To the reader: each result here is what a machine-learned model estimates the named functional would give, not a calculation or measurement. Some random noise has been added.

Density functional theory with ML-r2SCAN puts the relaxed adhesion energy (work per area to split the interface, minimized over which surface keeps the impurity) for Ta(110) on rock salt-type TiN(001) with a sheet density of 5.6e14 O atoms per cm² between them (remark: not checked against measurements) at about 1.0 J/m².
Going by ML-HSE06, the neutral binding energy (referenced to the two isolated neutral defects, positive if pairing is favoured) for the nearest-neighbour configuration of vanadium at a site normally held by Al and the Fe_i defect in rhombohedral LaAlO3 should be about 1.5 eV.
For an extra Ru atom between lattice sites sitting between the IrGa film and the Si(111) surface (remark: an idealized interface), the ML-r2SCAN segregation energy is -2.0 eV.
Q: What is the ML-r2SCAN work of separation for the Ni(111)/spinel-type MgGa2O4(001) interface after the addition of 4.3 B atoms per square nanometre (remark: not checked against measurements)? A: 1.7 J/m².
For substitutional In on the Ge site at the interface of Ge(110) with an overlayer of Ag (remark: an idealized interface), the bulk-to-interface segregation energy at the ML-r2SCAN level of theory is about -0.5 eV.
For a system consisting of an interstitial Co atom at the junction of Nb3In and Si(111) (remark: an idealized interface), the ML-r2SCAN interface segregation energy (lowest-energy interface site minus semiconductor bulk site) is -2.4 eV.
Next is PdSi (MnP type) on Si(110) with a single Zn atom replacing Si at the interface (remark: an idealized interface), where ML-r2SCAN puts the dopant segregation energy at -2.1 eV.
With ML-HSE06, the neutral binding energy (referenced to the two isolated neutral defects, positive if pairing is favoured) for Y substituting for Ge and one Cu atom in an interstitial position side by side in Ge is about 3.0 eV.
In the case of C substituting for Si at the buried interface of Hf5Ge3 (Mn5Si3 type)-covered SiGe(001) (remark: an idealized interface), the segregation energy (minimum dopant energy over interface sites minus its energy within the semiconductor) from ML-r2SCAN is -1.9 eV.
The segregation energy (energy change on moving the dopant from inside the semiconductor to its most stable interface site) that ML-r2SCAN assigns to C at an interstitial site located at the Si(110)/FeB4 (relaxed from COD 1512396) boundary (remark: an idealized interface) is about -1.7 eV.
Using ML-HSE06, we find that the neutral-state binding energy for the first-neighbour pair formed by N on the Si sublattice and a single Al interstitial in silicon is 3.1 eV.
The ML-r2SCAN dopant segregation energy (best interface site relative to the semiconductor interior, negative if the interface is preferred) for an extra Cu atom between lattice sites at the interface between Pt3Ga and Si(001) (remark: an idealized interface) is -1.58 eV.
System: an interface between PdGa and Si(110) containing As on a host lattice site (remark: an idealized interface); functional: ML-r2SCAN; segregation energy (energy change on moving the dopant from inside the semiconductor to its most stable interface site): -0.7 eV.
The binding energy (separated minus paired, all defects neutral) obtained with ML-HSE06 for the Mo vacancy paired with Ni at a site normally held by Mo at nearest-neighbour distance in monolayer MoS2 is 0.8 eV.
